Approximate values from a learned model for real and hypothetical materials (not first-principles results).

[ML-r²SCAN] tetragonal AgIn6Zn in P4/mmm: solar energy absorption of an opaque layer = 11 %
[ML-r²SCAN] trigonal BeGaInNi2 in P3m1: magnetic moment = 0.00 μB per atom